Surrogate-model predictions

## tetragonal Ir3Si(101)/thortveitite-type In2Si2O7(110) junction
ML-r2SCAN+rVV10 results
remark: this method failed a lab check: work of separation
work of interfacial separation: 1.62 J m-2

## cubic Mo3Ga(110)/perovskite LaLuO3(001) junction
ML-r2SCAN+rVV10 results
remark: this method failed a lab check: work of separation
work of interfacial separation: 2.08 J m-2